Values estimated by a neural network (not first-principles results).

When ErMg₂Si₂ (Fm-3, No. 202) is calculated with ML-r²SCAN (remark: 4f levels left out), the predicted band gap is 0.00 eV. When Tl(0001) deposited on wurtzite-type GaN(10−10) is calculated with ML-r2SCAN+rVV10 with HSE06 band edges, the electron barrier is 1.26 eV. When Sb at the Se position in WSe₂ (P6₃/mmc, No. 194) is calculated with an ML model of the study of a defect (r2SCAN+rVV10, against HSE06's band edges) (remark: further charges may be stable), the defect's formation energy in mid-gap, under the growth that favours it is 0.76 eV. We ran ML-HSE on S at the N position in Mg₃B₂N₄ (Pnnm, No. 58) (remark: further charges may be stable) and found that its transition level above valence band (+1/0) is 3.07 eV. When CoNi4GeTe2 (R3m) is calculated with ML-r²SCAN, the shear modulus is 29.1 GPa. When Sr at the Ag position in Ag₃BO₃ (R-3c, No. 167) is calculated with ML-DD-RSH-CAM (remark: further charges may be stable), the transition level above valence band (+1/0) is 2.91 eV. When YNbSi₂N₅ (R3m, No. 160) is calculated with ML-r²SCAN, the formation energy is -1.32 eV/atom. When TiPdGe on 6H-SiC(0001) is calculated with ML-r²SCAN, the interface energy is 1.23 J/m². When amorphous Sb60S4Ta31Se5 is calculated with ML-r2SCAN with HSE06's shift (remark: a learned potential made the glass; this method failed a lab check), the predicted Tauc gap is 1.28 eV. We ran ML-r2SCAN+rVV10 on CsTlMgCl₆ (Aea2, No. 41) and found that its hole mass is 5.7 m_e. We ran ML-r²SCAN on the crystalline Ni₃Tc–a-Al₂O₃ interface, with 4.5 O/nm² at the interface (remark: a learned potential made the glass) and found that its unrelaxed work of separation is 1.94 J/m². When the (11-20) surface of IrIn (P-3m1) is calculated with ML-RPBE, the adsorption energy of H by RPBE is -0.51 eV. When Ba₂YInS₅ (Cmc2₁, No. 36) is calculated with ML-r2SCAN+rVV10, the bulk modulus is 46.7 GPa. We ran an ML model of a dielectric-dependent hybrid + SOC on the junction between BaSn₀.₅Ge₀.₅O₃ and PbZrO₃, coherently strained to (001)-oriented SrSnO₃ (remark: this method failed a lab check) and found that its electron barrier from the first layer into the second is 2.43 eV. We ran ML-r2SCAN+rVV10 on AgIrCa₄ (I4/mcm, No. 140) and found that its shear modulus is 17.4 GPa. We ran ML-HSE on vanadium at the P position in Ca₅Al₂P₆ (Pbam, No. 55) (remark: further charges may be stable) and found that its transition level above valence band (0/-1) is 0.87 eV.